These calculated values have been blurred a little, so none is exact.

As for Hf on Al's site next to Si on Al's site in alpha-Al2O3 (R-3c), the complex binding energy ((Hf_Al–Si_Al)′′ from Hf_Al′ + Si_Al′, positive = bound) with approximate PBE0 comes out at 2.5 eV.
In this work, the complex binding energy ((Sn_Hf–Cu_i)^••• from Sn_Hf^× + Cu_i^•••, positive = bound) for the tin-copper pair (Sn_Hf–Cu_i) in monoclinic HfO2 at the approximate PBE0 level is 0.19 eV.
Our approximate r²SCAN estimate of the complex binding energy ((Si_C–vanadium_Si)^× from Si_C^× + vanadium_Si^×, positive = bound) for the complex formed by silicon on the carbon site and vanadium at the silicon position in 4H-SiC is about 0.68 eV.
For V3In/ZrO2 (remark: a learned potential made the glass), the unrelaxed W_ad expected from approximate r²SCAN is 1.69 J m⁻².
In the approximate r²SCAN description of vacancy-mediated aluminum diffusion on the niobium sublattice in Nb, the diffusivity activation energy E_A is about 3.34 eV.
Note on the lithium-lithium pair (Li_Al–Li_Al) in aluminum nitride (AlN) (remark: Li_Al–Li_Al can rearrange into a lower defect): complex binding energy ((Li_Al–Li_Al)′′ from Li_Al′ + Li_Al′, positive = bound) with approximate HSE is -0.20 eV.
Based on approximate r²SCAN, the unrelaxed W_ad for Al3Ir/SiO2 (remark: a learned potential made the glass) is estimated at 0.91 J m⁻².
The impurity energy at the interface relative to the Si interior for Be incorporated on Ge or Si sites at the boundary between the Ge layer and the underlying Si(110) (0.8×10¹⁴ cm⁻²), according to approximate r²SCAN, is -1.19 eV.
Based on approximate r²SCAN, the metastable (0/-) acceptor level above the valence band for interstitial O next to interstitial O in β-Ga2O3 (C2/m) is estimated at about 2.02 eV.
Result for the CoAl (110)–AlF3 (10−10) (rhombohedral trifluoride type) interface (remark: this method failed a lab check: a work of adhesion's change between two substrates), approximate r2SCAN+rVV10 level, work of separation: about 0.07 J m⁻².
The conduction band offset ΔE_c (positive if lower in KTaO3) that approximate dielectric-dependent hybrid + SOC assigns to a KTaO3/LaScO3 heterostructure, strained to YLuO3 (001) (remark: this method failed a lab check: barrier for electrons) is 2.62 eV.
In the case of CdCl2/SrFI bilayer (remark: this method failed a lab check: barrier for holes), the valence band offset ΔE_v (positive if lower in CdCl2) from approximate r2SCAN+rVV10 with HSE06 band edges is about 2.00 eV.
